# Output of a DFT surrogate for real and hypothetical materials

[ML-r2SCAN+rVV10] Mg2In2Te5 in bilayer form (remark: this method failed a lab check): W_sep = 0.244 J/m²